Calculated results with some random noise added

La on Hf's site next to interstitial Cu in monoclinic HfO2 (P21/c) was studied in approximate HSE06, where its pair binding energy ((La$_{\mathrm{Hf}}$–Cu$_{\mathrm{i}}$)$^{+2}$ formed from La$_{\mathrm{Hf}}^{0}$ + Cu$_{\mathrm{i}}^{+2}$, positive if bound) equals 0.79 eV.

Within approximate HSE06, a gallium–germanium defect pair (Ga$_{\mathrm{Si}}$–Ge$_{\mathrm{Si}}$) in 4H-silicon carbide is found to have a pair binding energy (neutral defects, positive if bound) of 0.25 eV.